# Surrogate-model predictions for materials that may not exist

ML-r2SCAN meta-GGA run on Y2Ni3Ru in No. 166 finished: bulk modulus B_0 = 140 GPa